Learned estimates of DFT results for real and hypothetical materials.

Formula, Symmetry, System, Functional, Remark, Result
CoSi6Pt, C2/m, -, ML-DFT-r2SCAN, -, plasma frequency 3.64 eV
C30H40S2, P-31m, -, ML-r²SCAN+rVV10, -, predicted band gap 3.42 eV
Ba4Cd2Ge3N8, P-1, -, ML-r²SCANh, -, predicted band gap 2.50 eV
CdTe(110) with a ZrGe2 overlayer, -, -, ML-DFT-r2SCAN, -, interface energy 0.52 J/m²
(11-1)-oriented BeAlGaSiAs4 surface, C2/c, -, ML-r²SCAN+rVV10, -, ionization potential 5.29 eV
amorphous Si63Ta19B13Ca5 oxide, -, -, ML-r²SCAN+rVV10, a learned potential made the glass, density 3.33 g/cm³
AgScSe, Pnma, (100) surface, ML-r²SCAN+rVV10, -, surface energy 0.78 J/m²
(010)-oriented Li4HfV3I8Br6 surface, Pbam, from the bulk band edges, ML-r²SCAN+U, -, ionization potential 5.77 eV